1. CuHgPo2 (R-3m): ML-r²SCAN+rVV10 min(E_non-FM) − E_FM 0 meV per magnetic atom
2. I4/mcm CuAl2(110) on F-43m CuI(110): ML-r²SCAN+rVV10 with HSE06 band edges (remark: this method failed a lab check) p-SBH 0.90 eV
3. PPbRbS₄ (Pnma, orthorhombic), Rb vacancy, in the growth limit that most favours this defect: ML-r²SCAN+rVV10 with HSE06 band edges (remark: further charges may be stable) formation energy in the 0 charge state with the Fermi level at the valence band maximum 1.01 eV
4. TiPd2Pt9 (P4/mmm): ML-DFT (r2SCAN) spectral reflectance R(λ) at 450 nm 68.1 %